Compound; Method; Interface energy [J/m²]
tungsten mononitride/gallium antimonide (110) stack; ML-r2SCAN meta-GGA; -0.8
Pt5Ga3/3C-SiC(110) stack; ML-r2SCAN meta-GGA; 1.0
MoP on AlN(10-10); ML-r2SCAN meta-GGA; 2.5
WGe2 on InAlP2(001); ML-r2SCAN meta-GGA; 1.2
Y3Ge5 on GaN(000-1); ML-r2SCAN meta-GGA; 0.7
dicalcium nitride/InAlP2(110) stack; ML-r2SCAN meta-GGA; -0.5
Ti5Ge3/aluminum nitride (10-10) stack; ML-r2SCAN meta-GGA; 2.1
ScAg on BP(110); ML-r2SCAN meta-GGA; -0.2
TiCu2Al/AlGaSb2(110) stack; ML-r2SCAN meta-GGA; 1.0
pentatungsten trisilicide/zinc selenide (001) stack; ML-r2SCAN meta-GGA; 1.7
Mg5Ga2 on GaN(0001); ML-r2SCAN meta-GGA; 0.8
erbium arsenide/gallium nitride (10-10) stack; ML-r2SCAN meta-GGA; 1.4
platinum silicide/cadmium telluride (110) stack; ML-r2SCAN meta-GGA; 0.8
VZn3/O-terminated diamond(110) stack; ML-r2SCAN meta-GGA; -1.4
Zr3In/diamond(110) stack; ML-r2SCAN meta-GGA; 2.7
copper/boron arsenide (001) stack; ML-r2SCAN meta-GGA; 1.1
NbRh/3C-SiC(100) stack; ML-r2SCAN meta-GGA; 1.3
Ti2Ga3 on Ge(110); ML-r2SCAN meta-GGA; 0.8
TiCu2Al/zinc selenide (001) stack; ML-r2SCAN meta-GGA; 0.7
Rh2P on AlGaN2(10-10); ML-r2SCAN meta-GGA; 2.0
yttrium diboride/boron phosphide (001) stack; ML-r2SCAN meta-GGA; 1.2
RuGa/α-Ga2O3(0001) stack; ML-r2SCAN meta-GGA; 1.4
nitinol/silicon(100) stack, with interfacial Pd; ML-r2SCAN meta-GGA; -0.2
PdCu3 on AlSb(001); ML-r2SCAN meta-GGA; 0.2